At the ML-r²SCAN on a learned potential's paths level, migration of the sulfur vacancy in Ca1 S6 Sb3 (No. 193) (path: the easiest) shows a migration energy barrier of 0.8 eV.
At the ML-r²SCAN+rVV10 level, RbHoSe₂(0001) (R-3m) covered by MgMoO₄(110) (C2/m) (remark: this method failed a lab check) shows a work of separation per unit area of 0.2 J/m².
According to ML-r2SCAN, ScPd2Ga on ZnTe(001) has an interfacial energy per unit area (γ_int) of 0.3 J/m².
At the ML-r²SCAN with hybrid band edges level, ML WS₂ with an a-HfSiO₄ overlayer (remark: a learned potential made the glass; this method failed a lab check) shows an electron tunneling barrier of 2.1 eV.
According to ML-DD-RSH-CAM, N_Se in Cu2 Hg1 Se4 Si1 (No. 31) (remark: further charges may be stable) has a transition level ε(0/-) measured from the VBM of 0.7 eV.
According to ML-r²SCAN+rVV10, C12H10I2O2 (P21/c) has an effective mass (holes) of 4 m0.
At the ML-r2SCAN level, As4 Hf5 Si6 (No. 35) shows an estimated energy band gap of 0.0 eV.
According to ML-r2SCAN, As6 Nb2 Ta2 Tc1 (No. 62) has a resistivity ρ at 300 K of 105 micro-ohm cm.